Machine-learning estimates, not calculations

1. diamond (C), substitutional Bi impurity complexed with a C self-interstitial: estimated hybrid DFT (HSE06) association energy (energy released on pairing) for (Bi_{C}–Cᵢ)[2+] formed from Bi_{C}[+] + Cᵢ[+] 1.08 eV
2. baddeleyite-type HfO₂, Cu interstitial complexed with a Cu interstitial: ML-estimated hybrid DFT (HSE06) association energy (energy released on pairing) for (Cuᵢ–Cuᵢ)[2+] formed from Cuᵢ[+] + Cuᵢ[+] 0.14 eV
3. cubic CaF₂ [Fm3̄m], Cl-on-F substitution complexed with a N-on-F substitution: surrogate hybrid DFT (HSE06) association energy (energy released on pairing) for (Cl_{F}–N_{F})[-] formed from Cl_{F}[0] + N_{F}[-] 0.46 eV
4. wurtzite GaN, H interstitial complexed with an O interstitial: ML-hybrid DFT (HSE06) association energy (energy released on pairing) for (Hᵢ–Oᵢ)[+] formed from Hᵢ[+] + Oᵢ[0] 0.94 eV
5. monoclinic ZrO₂, Ag-on-Zr substitution complexed with a Ta-on-Zr substitution: ML-predicted hybrid DFT (HSE06) association energy (energy released on pairing) for (Ag_{Zr}–Ta_{Zr})[0] formed from Ag_{Zr}[-] + Ta_{Zr}[+] 0.36 eV
6. rhombohedral LaAlO₃ [R3̄c], B-on-La substitution complexed with a Sr-on-La substitution: ML-estimated hybrid DFT (HSE06) association energy (energy released on pairing) for (B_{La}–Sr_{La})[3-] formed from B_{La}[2-] + Sr_{La}[-] -0.08 eV
7. alpha-Al₂O₃ [R3̄c], Mg-on-Al substitution complexed with a Be interstitial: surrogate hybrid DFT (HSE06) association energy (energy released on pairing) for (Mg_{Al}–Beᵢ)[-] formed from Mg_{Al}[-] + Beᵢ[0] 0.16 eV
8. zinc-blende InP [F-43m], interstitial Fe next to interstitial K: ML-hybrid DFT (HSE06) association energy (energy released on pairing) for EF at midgap -0.14 eV
9. alpha-quartz GeO2 [P3121], Ag on Ge's site next to O on Ge's site: surrogate hybrid DFT (HSE06) association energy (energy released on pairing) for (Ag_{Ge}–O_{Ge})[-] formed from Ag_{Ge}[-] + O_{Ge}[0] 1.83 eV
10. zinc-blende Si₀.₅Ge₀.₅ [F4̄3m], vanadium-on-Ge substitution complexed with a C interstitial, ordered alloy structure: ML-predicted hybrid DFT (HSE06) association energy (energy released on pairing) for EF at the CBM 0.8 eV
11. 3C-SiC, B-on-Si substitution complexed with a K interstitial: ML-predicted hybrid DFT (HSE06) association energy (energy released on pairing) for neutral pair from neutral constituents 2.82 eV
12. low quartz (SiO₂), Cd-on-Si substitution complexed with a vanadium interstitial: ML-hybrid DFT (HSE06) association energy (energy released on pairing) for neutral pair from neutral constituents 7.84 eV
13. alpha-Ge, Fe interstitial complexed with a H interstitial: ML-predicted hybrid DFT (HSE06) association energy (energy released on pairing) for EF at midgap 1.06 eV
14. beta-Si₃N₄, C-on-N substitution complexed with a Cd-on-Si substitution: ML-hybrid DFT (HSE06) association energy (energy released on pairing) for (C_{N}–Cd_{Si})[+] formed from C_{N}[+] + Cd_{Si}[0] 2.1 eV
15. c-Si, substitutional K impurity complexed with a substitutional Sb impurity: ML-predicted hybrid DFT (HSE06) association energy (energy released on pairing) for (K_{Si}–Sb_{Si})[-] formed from K_{Si}[2-] + Sb_{Si}[+] 1.12 eV
16. wurtzite BeO [P6₃mc], As-on-O substitution complexed with a Si-on-Be substitution: ML-estimated hybrid DFT (HSE06) association energy (energy released on pairing) for neutral pair from neutral constituents 4.27 eV